Surrogate-model predictions

Sr$_{3}$BiN (110)/ditellurium pentoxide (001); estimated r²SCAN+rVV10; work of separation 2.02 J/m²
Co$_{2}$Al$_{9}$ (001)/chromium dioxide (110); estimated r²SCAN+rVV10; work of separation 3.05 J/m²
Cmcm NaAlF4(010) on I-42d CaGeN2(110); estimated r²SCAN+rVV10; work of separation 0.65 J/m²
neodymium diselenide (100)/triclinic HZO (101) [baddeleyite (-101)]; estimated r²SCAN+rVV10; work of separation 1.06 J/m²
ZrW$_{2}$ (110)/NbPd$_{3}$ (001); estimated r²SCAN+rVV10; work of separation 4.96 J/m²
TmTl (110)/tungsten ditelluride (001); estimated r²SCAN+rVV10; work of separation 1.07 J/m²
palladium (110)/NbIr$_{3}$ (110); estimated r²SCAN+rVV10; work of separation 6.07 J/m²
niobium-germanium (100)/V$_{3}$Sb (111); estimated r²SCAN+rVV10; work of separation 4.45 J/m²
dinickel silicide (100)/YPd$_{3}$ (100); estimated r²SCAN+rVV10; work of separation 3.7 J/m²
Ni$_{3}$Sn$_{4}$ (100)/lithium chloride (100); estimated r²SCAN+rVV10 (remark: this method failed a lab check: work of separation); work of separation 0.61 J/m²
pentamolybdenum trisilicide (100)/Cu$_{6}$Sn$_{5}$ (100); estimated r²SCAN+rVV10; work of separation 3.23 J/m²
VNi$_{3}$ (001)/dirhodium phosphide (111); estimated r²SCAN+rVV10; work of separation 3.72 J/m²
BaAg$_{2}$ (011)/lanthanum tantalate (001); estimated r²SCAN+rVV10 (remark: this method failed a lab check: work of separation); work of separation 1.12 J/m²
iron platinum (101)/molybdenum disilicide (110); estimated r²SCAN+rVV10; work of separation 3.92 J/m²
MgAg (100)/strontium sulfide (100); estimated r²SCAN+rVV10 (remark: this method failed a lab check: work of separation); work of separation 0.64 J/m²
Fm-3m Fe3Al(110) on Fm-3m Al(100); estimated r²SCAN+rVV10; work of separation 3.24 J/m²
SrN$_{6}$ (001)/Ba$_{2}$ZnN$_{2}$ (001); estimated r²SCAN+rVV10; work of separation 0.67 J/m²
Zn$_{2}$PN$_{3}$ (100)/magnesium cyanamide (01$\bar{1}$2); estimated r²SCAN+rVV10; work of separation 0.6 J/m²
Pm-3m YPd3(111) on Pm-3m RuAl(100); estimated r²SCAN+rVV10; work of separation 3.72 J/m²
platinum (001)/calcium oxide (110) (rock salt structure) interface; estimated r²SCAN+rVV10 (remark: this method failed a lab check: a work of adhesion's change between two substrates); work of separation 2.07 J/m²
iridium (111)/zirconium nitride (110) (rock salt structure) interface; estimated r²SCAN+rVV10 (remark: this method has passed no lab check, and failed one on pairs that react); work of separation 3.93 J/m²
MgPSe$_{3}$ (0001)/potassium phosphide (10$\bar{1}$0); estimated r²SCAN+rVV10; work of separation 0.39 J/m²
antimony selenide (100)/LaCuO$_{2}$ (01$\bar{1}$2); estimated r²SCAN+rVV10; work of separation 0.47 J/m²
silver aluminum selenide (101)/barium stannate (110); estimated r²SCAN+rVV10; work of separation 1.58 J/m²
P4/nmm TaMoN(001) on R-3m KSmS2(10-11); estimated r²SCAN+rVV10 (remark: this method failed a lab check: work of separation); work of separation 0.58 J/m²
magnesium diboride (0001)/ditantalum nitride (0001); estimated r²SCAN+rVV10; work of separation 8.92 J/m²
VTc (111)/silver(III) oxide (110); estimated r²SCAN+rVV10 (remark: this method failed a lab check: work of separation); work of separation 7.67 J/m²
lanthanum tristannide (111)/tantalum diarsenide (20$\bar{1}$); estimated r²SCAN+rVV10; work of separation 1.6 J/m²
NbRu (111)/TaNi$_{2}$ (110); estimated r²SCAN+rVV10; work of separation 4.93 J/m²
beryllium (0001)/strontium oxide (100); estimated r²SCAN+rVV10 (remark: this method failed a lab check: work of separation); work of separation 0.72 J/m²
Pnnm In4Te3(010) on F-43m TmNiSb(110); estimated r²SCAN+rVV10; work of separation 0.98 J/m²
Nb$_{3}$Te$_{4}$ (10$\bar{1}$0)/Sb$_{2}$Te$_{2}$Se (0001); estimated r²SCAN+rVV10 (remark: this method failed a lab check: work of separation); work of separation 0.71 J/m²